Predictions of a model fitted to DFT for materials that may not exist.

When the junction between In0.125Al0.3125Ga0.5625Sb and In0.625Al0.25Ga0.125As grown on InP(001) is calculated with ML-HSE06 with spin–orbit coupling (remark: this method failed a lab check), the CBO (In0.625Al0.25Ga0.125As − In0.125Al0.3125Ga0.5625Sb) is -0.71 eV.

We ran ML-r2SCAN meta-GGA on the Pd(Zn) alloy at 600 K and found that its GB segregation free energy is -0.11 eV.

When SiBCN (space group R3m) is calculated with ML-r²SCAN+rVV10, the bulk elastic modulus is 273 GPa.

We ran ML-r²SCAN+rVV10 with HSE06 band edges on cubic ZnGa2O4(110) on monoclinic Ag2GeS3(010) and found that its VBO (ZnGa2O4 − Ag2GeS3) is -2.36 eV.

We ran ML-r2SCAN meta-GGA on GaIn2Nb4Sc5Sb8 (space group P-4m2) and found that its bulk elastic modulus is 97 GPa.

When IrCoSb6 (space group Pn-3) is calculated with ML-HSE06 hybrid DFT, the estimated VBM–CBM gap is 0.46 eV.

When B diffusion via vacancies in ScB2 (scandium diboride) (space group P6/mmm) (path: the easiest) is calculated with ML-r²SCAN on a learned potential's paths, the E_mig is 2.28 eV.

When amorphous Ge0.59As0.29Se0.12 is calculated with ML-r²SCAN+rVV10 (remark: a learned potential made the glass), the volumetric mass density is 5.06 g/cm^3.

When amorphous Si60Mg18Ge12Zn10 oxide is calculated with ML-r²SCAN+rVV10 (remark: a learned potential made the glass), the ΔE_form is -2.70 eV per atom.

When a film of tetragonal Sn(110) on rhombohedral NaInSe2(10-11), fit 2 is calculated with ML-r²SCAN+rVV10 (remark: this method failed a lab check), the work of interfacial separation is 0.53 J m-2.

When C4H8BF4P5 (space group P-1) is calculated with ML-r²SCAN+rVV10, the hole effective mass mp* is 4.5 m_0.

When BaRh2O4 (space group I41/a) is calculated with ML-r²SCANh, the ion-clamped dielectric constant is 6.13.